Neural-network predictions for known or invented materials (not calculations).

Calculations on K4ZrPb3O8 (C2/c, no. 15) with ML-r2SCAN, quasi-harmonic to first order yield a mean linear thermal expansion coefficient at 300 K from r2SCAN of 13.6 ×10⁻⁶ K⁻¹. Calculations on Al2GaFe (Cm, no. 8) with ML-r2SCAN, quasi-harmonic to first order yield a mean linear thermal expansion coefficient at 300 K from r2SCAN of 12.4 ×10⁻⁶ K⁻¹. With ML-DFT (r2SCAN), we obtain for YGe2 (P6/mmm) an αV/3 at 300 K of 21.3 ×10⁻⁶ K⁻¹. With ML-r2SCAN, quasi-harmonic to first order, we obtain for Y2Mo2C3 (C2/m, no. 12) a mean linear thermal expansion coefficient at 300 K from r2SCAN of 5.8 ×10⁻⁶ K⁻¹. With ML-r2SCAN+rVV10, quasi-harmonic to first order, we obtain for InSCl (P2_1/c, no. 14) a mean linear thermal expansion coefficient at 300 K from r2SCAN of 22.2 ×10⁻⁶ K⁻¹. Calculations on Re2Zn3Si (P4mm, no. 99) with ML-r2SCAN, quasi-harmonic to first order yield a mean linear thermal expansion coefficient at 300 K from r2SCAN of 9.5 ×10⁻⁶ K⁻¹. Calculations on Co2NaSi (Fm-3m, no. 225) with ML-DFT (r2SCAN) yield an αV/3 at 300 K of 17.0 ×10⁻⁶ K⁻¹. Calculations on AlF3 (R-3c) with ML-DFT (r2SCAN) yield an αV/3 at 300 K of 17.6 ×10⁻⁶ K⁻¹. With ML-r2SCAN, quasi-harmonic to first order, we obtain for ZrAl3 (Cm, no. 8) a mean linear thermal expansion coefficient at 300 K from r2SCAN of 10.3 ×10⁻⁶ K⁻¹. Calculations on MnRh7As2 (I4/mmm) with ML-r2SCAN, quasi-harmonic to first order yield a mean linear thermal expansion coefficient at 300 K from r2SCAN of 9.6 ×10⁻⁶ K⁻¹. Calculations on La2YHf2InN2 (R-3, no. 148) with ML-r2SCAN, quasi-harmonic to first order yield a mean linear thermal expansion coefficient at 300 K from r2SCAN of 8.0 ×10⁻⁶ K⁻¹. With ML-r2SCAN, quasi-harmonic to first order, we obtain for Li14Mg13SiGe9 (P-1, no. 2) a mean linear thermal expansion coefficient at 300 K from r2SCAN of 22.0 ×10⁻⁶ K⁻¹.